Surrogate-model predictions

## InGaZnO4 (P2/m), Hf on Zn's site next to Sn on Zn's site, an ordered alloy
estimated HSE results
binding energy (positive if they attract) (between neutral defects): -0.17 eV

## β-Ga<sub>2</sub>O<sub>3</sub>, (Ba<sub>Ga</sub>–Cd<sub>Ga</sub>) defect complex
ML-predicted HSE results
remark: shallow levels aren't counted
transition level below conduction band (0/-1): 2.81 eV

## monoclinic HfO<sub>2</sub> (P2<sub>1</sub>/c, #14), (Cu<sub>Hf</sub>–Mo<sub>Hf</sub>) defect complex
ML-predicted HSE results
binding energy (positive if they attract) (Cu_Hf(-2) + Mo_Hf(+1) → Cu_Hf–Mo_Hf(-1)): 1.25 eV

## hexagonal GeO<sub>2</sub>, (Ga<sub>Ge</sub>–W<sub>Ge</sub>) defect complex
ML-predicted HSE results
binding energy (positive if they attract) (Ga_Ge(-1) + W_Ge(+1) → Ga_Ge–W_Ge(0)): 0.99 eV

## InP (F-43m), Nb migration by the interstitial mechanism, zinc-blende, charge +3
surrogate HSE results
migration barrier: 1.57 eV

## ZrO<sub>2</sub> (zirconium oxide) (P2<sub>1</sub>/c, #14), migration of the tellurium interstitial, monoclinic, charge state -2
ML-r²SCAN results
migration barrier: 1.93 eV

## bixbyite In2O3 (Ia-3), Be on In's site next to Si on In's site
estimated HSE results
binding energy (positive if they attract) (Be_In(-1) + Si_In(+1) → Be_In–Si_In(0)): 0.64 eV

## ZrSiO4 (I41/amd), Ge on Zr's site next to interstitial Li
ML-HSE results
binding energy (positive if they attract) (between neutral defects): 2.2 eV

## cassiterite (SnO<sub>2</sub>), (Ag<sub>Sn</sub>–Se<sub>O</sub>) defect complex
estimated HSE results
binding energy (positive if they attract) (Ag_Sn(+1) + Se_O(+2) → Ag_Sn–Se_O(+3)): 3.91 eV

## AlN (aluminum nitride), (Sb<sub>Al</sub>–Be<sub>i</sub>) defect complex
estimated HSE results
binding energy (positive if they attract) (Fermi level at mid-gap): -0.73 eV

## 4H-SiC, (Y<sub>Si</sub>–N<sub>i</sub>) defect complex
surrogate HSE results
binding energy (positive if they attract) (Y_Si(-1) + N_i(0) → Y_Si–N_i(-1)): 0.47 eV

## GaP (gallium phosphide), migration of the nitrogen interstitial, charge state 0
ML-predicted r²SCAN results
migration barrier: 1.33 eV

## ZrN (Fm-3m), Ga migration by the vacancy mechanism, rock-salt, on Zr's site, paired with a vacancy of Zr
estimated r²SCAN results
migration barrier: 3.69 eV

## ZnSe (zinc selenide), (Si<sub>Se</sub>–Si<sub>Zn</sub>) defect complex
surrogate HSE results
binding energy (positive if they attract) (between neutral defects): 3.91 eV

## HfSiO4 (I41/amd), Al on Si's site next to In on Si's site
ML-HSE results
binding energy (positive if they attract) (Al_Si(+1) + In_Si(+1) → Al_Si–In_Si(+2)): 0.34 eV

## cubic ZnS, defect pair of an indium substitutional on zinc and an interstitial vanadium atom
ML-predicted HSE results
binding energy (positive if they attract) (In_Zn(+1) + vanadium_i(0) → In_Zn–vanadium_i(+1)): 0.3 eV